# ML estimates for known or invented materials

ML-r2SCAN meta-GGA gives Ti$_2$Nb$_2$VSi$_3$ in I4/mcm, #140 a volume of 15.1 A^3/atom.

ML-r2SCAN with spin–orbit coupling gives N$_8$H$_{24}$AsGaSi$_2$ in P-1, #2 a conduction band spin splitting parameter α$_c$ of 0.0000 eV Å.

ML-r2SCAN+rVV10 predicts that TaV3O10 in P-4m2 has a first-order pressure coefficient of the electronic gap of -23 meV/GPa.

ML-r2SCAN+U predicts that CuPF$_5$ in C2/c, #15 has a gap to the next-higher conduction band in the same spin channel of 2.06 eV.